Surrogate-model predictions

estimated r2SCAN+rVV10 run on TaC(100) [Fm-3m] on AuZn(100) [Pm-3m] finished: work of separation = 2.8 J m-2
estimated r2SCAN+rVV10 run on ZrS(001) [P4/nmm] on MgAl2O4(100) [Fd-3m] (remark: this method failed a lab check: work of separation) finished: work of separation = 1.38 J m-2
estimated r2SCAN+rVV10 run on Nb2GaC(0001) [P6_3/mmc] on GeO2(100) [P4_2/mnm] (remark: this method failed a lab check: work of separation) finished: work of separation = 4.1 J m-2
estimated r2SCAN+rVV10 run on YSi2(101) [I4_1/amd] on CaTiO3(010) [Pnma] (remark: this method failed a lab check: work of separation) finished: work of separation = 1.72 J m-2